Estimates, from a fitted model

# ML-estimated enthalpy of formation ΔH_f [eV per atom]
FeGaIr2 is -0.33
Be3P2 is -0.49
PAg3 is 0.03
Ag5Se3 is -0.12
Se3N2O14 is -0.44
Rb3PrI6 is -1.69
Ni2PbTi is -0.28
Bi2Se1.35Te1.65 is -0.21
SiW4 is -0.10